These calculated values have been blurred a little, so none is exact

A-type lanthanum oxide, Si substitutional on La adjacent to a Ge substitutional on La
functional: approximate HSE06
binding energy (> 0 is attractive) for neutral pair from neutral constituents: 2.01 eV

bixbyite In2O3 [Ia-3], Si on In's site next to W on In's site
functional: approximate HSE06
binding energy (> 0 is attractive) for Si_In^• + W_In^••• -> (Si_In-W_In)^••••: 0.15 eV